Estimated by a model fitted to DFT

1. cubic CsPbF$_{3}$(100) with a cubic TiC(100) overlayer: estimated r2SCAN+rVV10 (remark: this method failed a lab check: work of separation) work of separation 0.81 J/m²
2. orthorhombic Na$_{2}$PtO$_{2}$(001) with an α-CdP$_{2}$(100) overlayer: estimated r2SCAN+rVV10 work of separation 0.43 J/m²
3. β-Mo$_{2}$N(001) with a fcc Pb(111) overlayer: estimated r2SCAN+rVV10 work of separation 1.84 J/m²
4. hexagonal Cr$_{2}$AlC(0001) with a fcc Co(110) overlayer: estimated r2SCAN+rVV10 work of separation 5.15 J/m²
5. AgMg(110) on top of Ga$_{2}$O$_{3}$(010) (β-gallia structure): estimated r2SCAN+rVV10 (remark: this method failed a lab check: a work of adhesion's change between two substrates) work of separation 2.29 J/m²
6. tetragonal BaSe$_{3}$(100) with a bcc Cr(110) overlayer: estimated r2SCAN+rVV10 (remark: this method failed a lab check: work of separation) work of separation 2.95 J/m²
7. fcc Pb(111) with a hexagonal Ti(10$\bar{1}$0) overlayer: estimated r2SCAN+rVV10 work of separation 2.41 J/m²
8. tetragonal CuBSe$_{2}$(103) with a fcc Pd(111) overlayer: estimated r2SCAN+rVV10 (remark: this method failed a lab check: work of separation) work of separation 1.63 J/m²
9. Pt2Ge(10-10) (P-62m) grown on K2PtCl4(201) (P4/mmm): estimated r2SCAN+rVV10 (remark: this method failed a lab check: work of separation) work of separation 0.55 J/m²
10. CoAl(110) on top of SrF$_{2}$(111) (fluorite structure): estimated r2SCAN+rVV10 (remark: this method failed a lab check: a work of adhesion's change between two substrates) work of separation 0.44 J/m²
11. trigonal NiTe$_{2}$(0001) with a delafossite PtCoO$_{2}$(01$\bar{1}$2) overlayer: estimated r2SCAN+rVV10 work of separation 1.05 J/m²
12. Pb(111) on top of Pd-terminated PdCoO$_{2}$(0001) (delafossite structure): estimated r2SCAN+rVV10 (remark: this method has passed no lab check, and failed one on pairs that react) work of separation 3.32 J/m²
13. tetragonal HfO$_{2}$(100) with a monoclinic BiO$_{2}$(100) overlayer: estimated r2SCAN+rVV10 work of separation 1.16 J/m²
14. cubic GaSb(110) with a monoclinic As$_{2}$Se$_{3}$(010) overlayer: estimated r2SCAN+rVV10 work of separation 0.39 J/m²
15. Pm-3m NdZn(110) on Fm-3m Pt(111): estimated r2SCAN+rVV10 work of separation 4.26 J/m²
16. Cmc21 BaZnF4(010) on R-3m RbTmS2(0001): estimated r2SCAN+rVV10 work of separation 0.25 J/m²
17. L10 NbIr(110) with a CrB-type NiB(010) overlayer: estimated r2SCAN+rVV10 work of separation 4.31 J/m²
18. P4/mmm PdHg(101) on I41/amd MoB(001): estimated r2SCAN+rVV10 work of separation 2.6 J/m²
19. orthorhombic InS(100) with a cubic ZnAl$_{2}$O$_{4}$(100) overlayer: estimated r2SCAN+rVV10 work of separation 0.94 J/m²
20. Im-3m Nb(110) on P41212 Ti5Si4(101): estimated r2SCAN+rVV10 work of separation 4.15 J/m²
21. TiAl(101) on top of V$_{2}$O$_{5}$(001) (shcherbinaite structure): estimated r2SCAN+rVV10 (remark: this method failed a lab check: a work of adhesion's change between two substrates) work of separation 3.06 J/m²
22. cubic SnTe(111) with a rhombohedral Ti$_{5}$Al$_{2}$C$_{3}$(0001) overlayer: estimated r2SCAN+rVV10 (remark: this method failed a lab check: work of separation) work of separation 2.93 J/m²
23. rhombohedral NaNO$_{3}$(0001) with a fluorite-type NiSi$_{2}$(111) overlayer: estimated r2SCAN+rVV10 (remark: this method failed a lab check: work of separation) work of separation 1.14 J/m²
24. Zn(0001) on ZrC(110) (rock salt structure): estimated r2SCAN+rVV10 (remark: this method has passed no lab check, and failed one on pairs that react) work of separation 2.94 J/m²
25. monoclinic Ni$_{3}$Sn$_{4}$(001) with a hexagonal Pt$_{2}$Si$_{3}$(0001) overlayer: estimated r2SCAN+rVV10 work of separation 2.02 J/m²
26. cubic TiC(100) with a NaCl-type ThSe(100) overlayer: estimated r2SCAN+rVV10 work of separation 1.67 J/m²
27. cubic Ni$_{3}$Ge(100) with an orthorhombic BaPd(010) overlayer: estimated r2SCAN+rVV10 work of separation 2.09 J/m²
28. Zn(0001) on top of CaTiO$_{3}$(001) (orthorhombic perovskite structure): estimated r2SCAN+rVV10 (remark: this method failed a lab check: a work of adhesion's change between two substrates) work of separation 0.63 J/m²
29. monoclinic NiPS$_{3}$(001) with a fcc Au(111) overlayer: estimated r2SCAN+rVV10 (remark: this method failed a lab check: work of separation) work of separation 0.53 J/m²
30. hexagonal NiAs(10$\bar{1}$0) with an orthorhombic ZrSi(001) overlayer: estimated r2SCAN+rVV10 work of separation 2.41 J/m²
31. P21/c LaTaO4(001) on Fd-3m Si(110): estimated r2SCAN+rVV10 work of separation 1.16 J/m²
32. Fd-3m YRh2(110) on Fm-3m ScB12(110): estimated r2SCAN+rVV10 work of separation 4.87 J/m²